Learned estimates of DFT results for known or invented materials.

[ML-r2SCAN+rVV10 shifted to the HSE06 gap] CsCu2BrCl2 (P21/m): n at 589 nm = 1.88
[ML-r2SCAN shifted to the HSE06 gap] RbNaGa2P2O (P-1): n at 589 nm = 2.64
[ML-r2SCAN+rVV10 shifted to the HSE06 gap] Rb2Si2Se5 (P32): n at 589 nm = 2.25
[ML-r2SCAN shifted to the HSE06 gap] Ti3(TeO3)Cl3 (P21/c): n at 589 nm = 2.41
[ML-r2SCAN+rVV10 shifted to the HSE06 gap] NaTl8In3I6Br6 (C2/m): n at 589 nm = 2.66
[ML-r2SCAN+U shifted to the HSE06 gap] Ca3Ti2Si3S12 (Ia-3d): n at 589 nm = 2.52
[ML-r2SCAN+rVV10 shifted to the HSE06 gap] C20H18Cl2P2O6Pd (P-1): n at 589 nm = 1.86
[ML-r2SCAN shifted to the HSE06 gap] Rb2Zn(TeO3)2 (R-3m): n at 589 nm = 1.90